| crystal | symmetry | case | functional | frequency below which phonons contribute 50% of κ_L [1/cm] |
|---|---|---|---|---|
| cubic Mg2Sb2O7 | Fd-3m | temperature: 300 K | ML-DFT-r2SCAN | 74.9 |
| CdBeSn2As4 | I-4 | at 300 K | ML-r2SCAN+rVV10 | 36.1 |